A fitted model's guesses for known or invented materials (not calculations):

At the ML-r2SCAN with HSE06 band edges level, AlGaN2(10-10) contacted by Cr3Si (remark: this method failed a lab check) shows an E_c − E_F at the interface of 1.7 eV.